Rough figures, taken from calculations and perturbed at random

β-Si3N4, complex of a C atom occupying a Si site and an O_i interstitial
functional: approximate HSE06
remark: C_Si–O_i(+2) can rearrange into a lower defect; C_Si–O_i(0) can rearrange into a lower defect; C_Si–O_i can rearrange into a lower defect; the host may rearrange around C_Si–O_i(+2)
+2/0 ionization level above the VBM: 0.1 eV

Hf0.5Zr0.5O2 in hafnia's polar orthorhombic form, with Hf and Zr in alternate (001) planes, Al_Zr-N_O complex
functional: approximate HSE06
energy gain upon Al_Zr(-1) + N_O(+4) → Al_Zr–N_O(+3): 3 eV

zinc-blende InP, N_P-Si_In complex
functional: approximate HSE06
binding energy (positive if they attract) (between neutral defects): -0.08 eV

GeO2 (P3121), interstitial F atoms [+1], α-quartz
functional: approximate HSE06
migration barrier (along [0 0 1]): 1.27 eV

zinc-blende GaAs, single Cu atom replacing Ga paired with the S-on-As substitution at nearest-neighbour distance
functional: approximate HSE06
E(0/-1) − E_VBM: -0.05 eV

4H-SiC, F on C's site next to a vacancy of C
functional: approximate HSE06
binding energy (positive if they attract) (between neutral defects): 2 eV

wurtzite GaN, As on N's site next to F on N's site
functional: approximate HSE06
binding energy (Fermi level at the conduction band's bottom): 1.22 eV

A-La2O3, N_O substitutional defect and one Si atom in place of a host La atom side by side
functional: approximate HSE06
remark: N_O–Si_La(+5) may not be converged
+5/+3 level, VBM-referenced: 2.13 eV

zircon (ZrSiO4), complex of F substituting for O and a missing O atom
functional: approximate HSE06
+3/+1 thermodynamic level (from VBM): 3.47 eV

beta-Ga2O3 (C2/m), N on O's site next to Zr on Ga's site
functional: approximate HSE06
energy lowering upon pairing, N_O(+1) + Zr_Ga(+1) → N_O–Zr_Ga(+2): -0.21 eV

ZrO2 (P21/c), S_int carrying total charge +2, monoclinic
functional: approximate r2SCAN
energy barrier for diffusion (excluding formation) (within the (1 0 0) plane): 2.75 eV

zinc-blende CdTe (F-43m), vacant Cd site paired with I on the Te sublattice at nearest-neighbour distance
functional: approximate HSE06
neutral binding energy: 1.81 eV

monoclinic HfO2 (P21/c), N on O's site next to Nb on Hf's site
functional: approximate HSE06
remark: the host may rearrange around N_O–Nb_Hf(+4); the host may rearrange around N_O(+3)
association energy for N_O(+3) + Nb_Hf(+1) → N_O–Nb_Hf(+4): -0.84 eV

silicon, nearest-neighbor pair of an extra, interstitial nitrogen atom and sulfur on the silicon site
functional: approximate HSE06
energy lowering upon pairing, S_Si(+1) + N_i(0) → S_Si–N_i(+1): 1.74 eV

α-Ge, one Si atom in place of a host Ge atom adjacent to Ga occupying one Ge site
functional: approximate HSE06
neutral-state association energy: 0.2 eV

2H-AlN, complex of the Sc-on-Al substitution and substitutional O on the N site at nearest-neighbour separation
functional: approximate HSE06
binding energy (positive if they attract) (O_N(0) + Sc_Al(0) → O_N–Sc_Al(0)): 1.06 eV